Values estimated by a neural network for materials that may not exist (not simulated directly)

With ML-r2SCAN+rVV10, we obtain for cubic CdS(110) with an orthorhombic BaPd(111) overlayer (remark: this method failed a lab check) a work of separation of 1.31 J/m². With an ML model of a learned potential, we obtain for amorphous Ga45As10Te23Se22 (at.%) a density of 4.86 g/cm³. With ML-r2SCAN with HSE06 band edges, we obtain for an oxygen dopant on a phosphorus site in ordered Ga0.875Al0.125P (space group #216) (remark: further charges may be stable) a transition level above valence band (0/-1) of 1.55 eV. Calculations on the Ba-Rh-Al-Ga compound BaRhAl2Ga (space group #44) with ML-r²SCAN yield a plasma frequency of 4.19 eV. Calculations on platinum niobium oxide (Pt3NbO8) (space group #71) with ML-HSE yield a formation energy of -1.07 eV/atom. With ML-r²SCAN, we obtain for the (111) surface plane of iridium germanide (IrGe2) (space group #12) a work function of 4.66 eV. With ML-r2SCAN+rVV10, we obtain for H6C4NO2 (space group #148) a predicted band gap of 4.01 eV. With ML-r2SCAN+U+rVV10, we obtain for barium strontium lithium oxide (BaSr4Li2O7) (space group #15) a shear modulus of 46.0 GPa.